Sr<sub>3</sub>Mg<sub>6</sub>Cd<sub>5</sub> (space group Immm) by ML-r²SCAN -> modulus of rigidity 16.6 GPa
Hf<sub>2</sub>Co<sub>3</sub>Au (space group P6<sub>3</sub>/mmc), (10-12) face by ML-r²SCAN -> surface formation energy 2.21 J/m^2
Ir(001) on C(001) (diamond structure) by ML-r²SCAN+rVV10 with HSE06 band edges -> n-type barrier height 4.47 eV
C₉H₁₄EuN₃O₁₀S₃ (space group P1̄) by ML-HSE -> predicted band gap 1.87 eV
Ra<sub>7</sub>Ba<sub>25</sub>O<sub>32</sub> (space group R-3m), neutral V<sub>O</sub> center, O-rich by ML-r²SCAN -> formation energy 5.60 eV
LiNiGe2 (space group Cmcm) by ML-r²SCAN+rVV10 -> heat of formation -0.26 eV/atom
Al<sub>3</sub>W gate on amorphous HfO<sub>2</sub> by ML-r²SCAN (remark: a learned potential made the glass; this method failed a lab check) -> effective workfunction Φ<sub>eff</sub> 3.53 eV
Eu3Mg6Mn2Ni3O16 (space group R-3m) by ML-r²SCAN+U -> K<sub>0</sub> 159 GPa
Ca<sub>4</sub>Si<sub>3</sub>Ni<sub>2</sub>B<sub>3</sub> (space group Pm) by ML-PBEsol+SOC -> ρ(300 K) 45.0 μΩ cm
junction between GaAs<sub>0.875</sub>P<sub>0.125</sub> and Al<sub>0.6875</sub>Ga<sub>0.3125</sub>As<sub>0.5625</sub>P<sub>0.4375</sub>, coherently strained to (001)-oriented GaP by ML-HSE06+SOC (remark: this method failed a lab check) -> VBO (GaAs<sub>0.875</sub>P<sub>0.125</sub> − Al<sub>0.6875</sub>Ga<sub>0.3125</sub>As<sub>0.5625</sub>P<sub>0.4375</sub>) 0.62 eV
amorphous Hf49Al37Ta14 oxide by ML-r²SCAN with HSE06's shift (remark: a learned potential made the glass; this method failed a lab check) -> predicted Tauc gap energy E<sub>T</sub> 5.10 eV
InSiO<sub>3</sub> (space group P-31m), at 300 kelvin by ML-r²SCAN -> k<sub>L</sub> (no isotope scattering) 27.5 W/(m K)
Sc<sub>2</sub>Al<sub>9</sub>Ga<sub>3</sub>Rh<sub>10</sub> (space group P4/mmm) by ML-r²SCAN -> ħω_p 3.63 eV
amorphous Ta<sub>2</sub>O<sub>5</sub>–ZnO–La<sub>2</sub>O<sub>3</sub> (28.4 mol% Ta<sub>2</sub>O<sub>5</sub>, 50.7 mol% ZnO, 20.9 mol% La<sub>2</sub>O<sub>3</sub>) by ML-r²SCAN+rVV10 (remark: a learned potential made the glass) -> formation energy -2.93 eV/atom
Fm-3m RbCl(110) on Ibam Ba2ZnBi2(010) by ML-r²SCAN+rVV10 with HSE06 band edges -> VBO (RbCl − Ba<sub>2</sub>ZnBi<sub>2</sub>) -5.39 eV
CaSn<sub>2</sub>O<sub>5</sub> (space group Cmcm) by ML-r²SCAN+rVV10 -> modulus of rigidity 46.9 GPa